# A fitted model's guesses (not first-principles results)

Ca2Si4Sn5O15 in P2, Te on Si's site, in the growth that favours it most
functional: ML-r2SCAN with HSE06 band edges
remark: further charges may be stable
midgap formation energy: 3.3 eV

In3AlSb4 in P-43m, Sn_In, under the most favorable growth conditions for the defect
functional: ML-r2SCAN+rVV10 with HSE06 band edges
remark: further charges may be stable
midgap formation energy: 0.2 eV

Ga27As26N in P1, Si_Ga, under the most favorable growth conditions for the defect
functional: ML-r2SCAN with HSE06 band edges
remark: further charges may be stable
midgap formation energy: 0.5 eV

tellurium dioxide in P41212, Cl_O, under the most favorable growth conditions for the defect
functional: ML-r2SCAN with HSE06 band edges
remark: further charges may be stable
midgap formation energy: 1.4 eV

NaCuTiS3 in Pnma, H_i, under the most favorable growth conditions for the defect
functional: ML-r2SCAN with HSE06 band edges
remark: further charges may be stable
midgap formation energy: 1.2 eV

AlCrSe3 in Pnma, v_Al, under the most favorable growth conditions for the defect
functional: ML-r2SCAN+rVV10 with HSE06 band edges
remark: further charges may be stable
midgap formation energy: 1.9 eV

Y4Sc2O9 in P21/c, F_O, under the most favorable growth conditions for the defect
functional: ML-r2SCAN with HSE06 band edges
remark: further charges may be stable
midgap formation energy: -1.5 eV

K2PbSnBr2Cl4 in P21/m, S on Cl's site
functional: an ML model of the study of a defect (r2SCAN+rVV10, against HSE06's band edges, with one trapped carrier's self-interaction removed)
remark: further charges may be stable
E_form (mid-gap Fermi level, growth conditions favoring the defect): 0.2 eV

scandium tantalate in P2/c, Sc_Ta, under the most favorable growth conditions for the defect
functional: ML-r2SCAN with HSE06 band edges
remark: further charges may be stable
midgap formation energy: 0.4 eV

Sr2AlGeP in P21/m, Tb_Sr, under the most favorable growth conditions for the defect
functional: ML-r2SCAN+rVV10 with HSE06 band edges
remark: further charges may be stable
midgap formation energy: 0.7 eV

TlRhS2 in P-3m1, Cu_i
functional: an ML model of the study of a defect (r2SCAN, against HSE06's band edges)
remark: further charges may be stable
E_form (mid-gap Fermi level, growth conditions favoring the defect): 1.1 eV

Zn4TeS3 in P-43m, v_Zn, under the most favorable growth conditions for the defect
functional: ML-r2SCAN+rVV10 with HSE06 band edges
remark: further charges may be stable
midgap formation energy: 1.3 eV

Ag2In2Se3S in C2, interstitial Zn
functional: an ML model of the study of a defect (r2SCAN+rVV10, against HSE06's band edges)
remark: further charges may be stable
E_form (mid-gap Fermi level, growth conditions favoring the defect): 1.8 eV

Tl2SiSeS2 in P-1, interstitial S, in the growth that favours it most
functional: ML-r2SCAN+rVV10 with HSE06 band edges
remark: further charges may be stable
midgap formation energy: 0.7 eV

Be2Sn2SbP3 in C2, C_P, under the most favorable growth conditions for the defect
functional: ML-r2SCAN with HSE06 band edges
remark: further charges may be stable
midgap formation energy: 2.0 eV

GaAlAs2 in R3m, O_As, under the most favorable growth conditions for the defect
functional: ML-r2SCAN with HSE06 band edges
remark: further charges may be stable
midgap formation energy: 2.8 eV